# Properties predicted by machine learning for real and hypothetical materials (not first-principles results)

At the ML-r²SCAN level, orthorhombic K5TiF9 (space group No. 26) shows a shear modulus of elasticity of 13.6 GPa.